Surrogate-model predictions

estimated DFT (r2SCAN) run on rhombohedral lithium tantalate (space group R3c), selenium interstitial migration, q=0 finished: migration barrier = 0.78 eV
estimated DFT (r2SCAN) run on CaF2 (space group Fm-3m), Si migration by the interstitial mechanism, fluorite-type, charge 0 finished: migration barrier = 0.9 eV
estimated hybrid DFT (HSE06) run on zinc-blende boron arsenide (space group F4̄3m), migration of the Cd_B–V_B pair, q=+2 finished: migration barrier = 3.32 eV
estimated DFT (r2SCAN) run on HfO2 (space group P21/c), Pd migration by the interstitial mechanism, monoclinic, charge +3 finished: migration barrier = 3.47 eV